Predictions of a model fitted to DFT for real and hypothetical materials.

We ran ML-RPBE on a (101̄)-oriented surface of monoclinic Au₃Ag₂Pd (P2₁/m, monoclinic) and found that its E_ad of H using RPBE is 0.03 eV. We ran ML-r2SCAN on tetragonal HgLiNaO₂ (P4/nmm, tetragonal) and found that its hole effective mass m_h* is 2.26 m₀. When a neutral vacant silicon site (Va_Si) in rhombohedral Y₈SiAs₄S₃ (R3̄m, rhombohedral) (Si-rich) is calculated with ML-r2SCAN, the formation enthalpy is 2.97 eV. We ran ML-r2SCAN on tetragonal In₇HgP₇Pt₂Au₃₀ (P4₂mc, tetragonal) and found that its formation energy is -0.12 eV/atom.